A fitted model's guesses for possibly hypothetical materials

[ML-r²SCAN with HSE06 band edges] IrTe₂–Ge (100) interface (remark: this method failed a lab check): EF − Ev at the interface = 0.02 eV
[ML-r2SCAN meta-GGA] tetragonal Ag₂SeO₄ (I4̄2m): energy-harvesting figure of merit FOM_max = 1.45 GPa
[ML-r²SCAN+rVV10 shifted to the HSE06 gap] tetragonal AlTlTe₂ (I4/mcm): ordinary-ray index of refraction at a wavelength of 589 nm = 3.71
[ML-HSE06 hybrid DFT] rhombohedral CoSnB₂O₆ (R3̄), (101̄4) face, from the bulk band edges: EA = 3.49 eV
[ML-r2SCAN meta-GGA] AlMnSi (P4/nmm): real permittivity ε′ at 633 nm = 12.5
[ML-r2SCAN meta-GGA] SrCa6Mg7Cu4Si4 (I4/mmm): ε2^inter(5 eV) = 4.36
[ML-r2SCAN meta-GGA] cubic Co₁₂RhSr₄ (Im3̄m): DOS(EF) = 0.631 per eV per atom
[ML-r²SCAN shifted to the HSE06 gap+SOC] tetragonal TaK₃Po₃Se (P4₂/m): estimated absorption onset energy minus bandgap = 0.059 eV